# Learned estimates of DFT results

Task: estimate the ML model of the study of a defect (r2SCAN, against HSE06's band edges) result for interstitial Li in HfZrO4 (P-4m2) (remark: further charges may be stable).
Answer: defect's formation energy in mid-gap, under the growth that favours it -0.23 eV

Q: What does ML-r2SCAN give for a-Ti0.5Ge0.27W0.13Zn0.1O2.03 (remark: a learned potential made the glass)?
A: The static dielectric constant is 15.7.

Q: What does ML-HSE06 give for As on S's site in Ag3PS4 (Pmn21) (remark: further charges may be stable)?
A: The transition level above valence band (+1/0) is 0.18 eV.

Q: What does ML-r2SCAN with HSE06's shift give for amorphous Sb62Ni12Te18In8 (remark: a learned potential made the glass; this method failed a lab check)?
A: The estimated Tauc gap is 0.41 eV.

Q: What does ML-r2SCAN give for the Co–Au exchange defect in tetragonal CoAu3 (P42/mnm) (charge: 0)?
A: The energy to exchange two nearby atoms is 0.39 eV.

Task: estimate the ML-r2SCAN and r2SCAN+rVV10 result for trigonal ZrCr2O8 (P-3m1).
Answer: static dielectric constant 15.4

Q: What does ML-r2SCAN+rVV10 give for MgInAlAs2Te (P63mc) (remark: without LO-TO splitting)?
A: The highest zone-center phonon is 367 cm-1.

Q: What does ML-r2SCAN give for Mo3Be in contact with a-HfO2 (remark: a learned potential made the glass; this method failed a lab check)?
A: The effective work function is 3.84 eV.

Q: What does ML-r2SCAN give for amorphous silicon aluminum lanthanum oxynitride (Al/(Si+Al+La) = 0.36, La/(Si+Al+La) = 0.12, N/(N+O) = 0.39) (remark: a learned potential made the glass)?
A: The formation energy is -2.32 eV/atom.

Task: estimate the ML-HSE06+SOC result for the In0.8125Ga0.1875As0.9375Sb0.0625/In0.5Ga0.5As0.5Sb0.5 heterojunction, coherently strained to (001)-oriented InP (remark: this method failed a lab check).
Answer: hole barrier from the first layer into the second -0.37 eV

Q: What does ML-r2SCAN with HSE06 band edges give for YH2 on AlGaN2(10-10) (remark: this method failed a lab check)?
A: The electron barrier is 1.56 eV.

Task: estimate the ML-r2SCAN with HSE06 band edges result for the Cl_O defect in monoclinic Bi2P4O13 (C2/c) (in the growth that favours it most) (remark: further charges may be stable).
Answer: formation energy with Fermi level in mid gap 1.28 eV